In place of calculations or measurements, all entries below give a machine-learned model's estimate of what the named method would yield. Some random noise has been added.

Density functional theory with surrogate r2SCAN meta-GGA puts the interfacial work of separation for Cu(001) on TaB(111) (CrB structure) with 4.9e14 fluorine atoms per square centimetre where the two meet (remark: not checked against measurements) at about 1.13 J/m2.
The predicted binding energy (positive if they attract) (between neutral defects) for a complex of substitutional vanadium on the cadmium site and a tellurium-site vacancy in cubic CdTe, using surrogate HSE06 hybrid DFT, is 0.3 eV.
In the case of a film of Au(111) on PdSi(111) (MnP structure) with chromium at an areal density of 13.5 nm^-2 at the interface (remark: not checked against measurements), the relaxed work of separation from surrogate r2SCAN meta-GGA is 2.6 J/m2.
The surrogate r2SCAN meta-GGA value of the solute segregation energy (energy with the dopant at its preferred interface site less that with it in the semiconductor) for the ScSi/Ge(001) heterointerface hosting the tellurium-on-Ge substitution (remark: an idealized interface) is -2.5 eV.
Surrogate r2SCAN meta-GGA | the hafnium interstitial at an interface site in the WGe2/Si(111) stack (remark: an idealized interface) | bulk-to-interface segregation energy | about -2.04 eV
Entry for the Ir(111)/B-terminated VB2(0001) (aluminium diboride structure) interface with sulfur at 13.0 atoms per nm² (remark: not checked against measurements): surrogate r2SCAN meta-GGA relaxed separation work = 0.8 J/m2.
The surrogate r2SCAN+rVV10 result for the relaxed interfacial work of separation of Ta(110) deposited over nitrogen at 7.5 atoms per nm² on HfC(001) (rock salt structure) (remark: this method has passed no lab check, and failed one on pairs that react) is 2.4 J/m2.
With exchange and correlation described by surrogate HSE06 hybrid DFT, the complex binding energy (isolated defects minus complex) for neutral pair from neutral constituents for Li on Ge's site next to interstitial Mo in diamond-cubic Ge (Fd-3m) is 2.29 eV.
Question: For an interface between Cu3Se2 and Si(001) containing a single zinc atom replacing Si (remark: an idealized interface), what is the minimum segregation energy (interface minus semiconductor interior, at the most favourable site) in surrogate r2SCAN meta-GGA? Answer: -1.1 eV.
